# Neural-network predictions for real and hypothetical materials (not first-principles results)

Compound & Method & Shortest interatomic distance across the interface [Å] \\
\hline
Im-3m W(100) on P4/mmm FeNi(001) & ML-r²SCAN+rVV10 & 2.43 \\
orthorhombic ZnSb (100)/monoclinic GdTaO$_{4}$ (001), lattice match 4 & ML-r²SCAN+rVV10 & 2.09 \\
hexagonal Nb$_{2}$GaC (0001)/rhombohedral RhF$_{3}$ (01-12) & ML-r²SCAN+rVV10 & 2.06 \\
cubic NaCl (100)/tetragonal OsAl$_{2}$ (001) & ML-r²SCAN+rVV10 & 2.69 \\